Surrogate-model predictions

estimated r2SCAN meta-GGA gives Ga$_{\mathrm{i}}$ diffusion in β-silicon nitride (q=0) a migration barrier of 0.24 eV. ML-HSE06 hybrid DFT predicts that a pair made of an interstitial hydrogen atom and substitutional boron on the lanthanum site in rhombohedral lanthanum aluminate (R-3c) has an E$_b$ (Fermi level in the middle of the gap, positive if bound) of 1.4 eV. ML-HSE06 hybrid DFT predicts that a pair made of substitutional tungsten on the zirconium site and substitutional magnesium on the zirconium site in baddeleyite (zirconia) (remark: shallow levels aren't counted) has an ε(-1/-2) − E$_v$ of 3.98 eV. surrogate HSE06 hybrid DFT predicts that a pair made of an interstitial nitrogen atom and fluorine on a lattice site in germanium has an E$_b$ (F$_{\mathrm{Ge}}^{+1}$ + N$_{\mathrm{i}}^{0}$ → (F$_{\mathrm{Ge}}$–N$_{\mathrm{i}}$)$^{+1}$, positive if bound) of 2.31 eV.